Learned estimates of DFT results for materials that may not exist

Q: What does ML-r2SCAN+rVV10 with HSE06 band edges give for antisite Se on the Zn sublattice (Se_Zn) in ordered Mg0.5Zn0.5Se (R3m) (remark: further charges may be stable)?
A: The transition level above valence band (0/-1) is 1.94 eV.

Q: What does ML-r2SCAN+rVV10 with HSE06 band edges give for β-W (111) on a hexagonal CdS (10-10) substrate (remark: this method failed a lab check)?
A: The electron barrier is 0.18 eV.

Task: estimate the ML-DFT (r2SCAN) result for Sb3Si/HfO2 (remark: a learned potential made the glass).
Answer: unrelaxed work of separation 0.46 J/m²

Task: estimate the ML-hybrid DFT (HSE06) result for a substitutional vanadium impurity at the Mg site in Nb2ZrMgO8 (P2) (remark: further charges may be stable).
Answer: transition level above valence band (+1/0) 3.65 eV

Q: What does ML-hybrid DFT (HSE06) give for a (010)-oriented surface of Pb2As2O5 (P21/c) (from the bulk band edges)?
A: The ionization energy is 5.92 eV.

Q: What does ML-r2SCAN+rVV10 give for ScSbSe3 (Amm2)?
A: The bulk modulus is 32.7 GPa.

Q: What does ML-DFT (r2SCAN) give for a (103)-oriented surface of AuLaSi3 (I4mm)?
A: The surface energy is 0.83 J/m2.

Q: What does ML-DFT (r2SCAN) give for the (111) surface of VMo2Mn5B2 (P4/mbm)?
A: The surface energy is 2.73 J/m2.